Machine-learning estimates for possibly hypothetical materials (not first-principles results)

[ML-r2SCAN+rVV10] Pt(111) coating on C-terminated antiperovskite-type Ti3AlC(001) (remark: this method failed a lab check): interfacial cleavage energy = 4.77 J/m2
[ML-r2SCAN+rVV10] K(110) coating on B-type pentoxide-type Ta2O5(100) (remark: this method failed a lab check): interfacial cleavage energy = 0.80 J/m2